# ML estimates for possibly hypothetical materials

Task: estimate the ML-r2SCAN result for an isolated Ca impurity in cubic zirconium (Im-3m, #229).
Answer: solution enthalpy referenced to the pure solute element 1.08 eV